Properties predicted by machine learning for known or invented materials (not simulated directly).

Li2SiO3(100) (lithium metasilicate type) with a Fe(110) overlayer
functional: ML-r²SCAN+rVV10 with HSE06 band edges
n-type Schottky barrier height: 2.76 eV